These calculated values have been blurred a little, so none is exact

approximate HSE06 gives the Y–Sc complex (Y_Hf–Sc_Hf) in ferroelectric orthorhombic hafnium dioxide (remark: the host may rearrange around Sc_Hf–Y_Hf(+1); a lower state of Sc_Hf–Y_Hf(+1) may be missing; the host may rearrange around Sc_Hf–Y_Hf(0)) a (+/0) charge transition level above the VBM of -0.06 eV.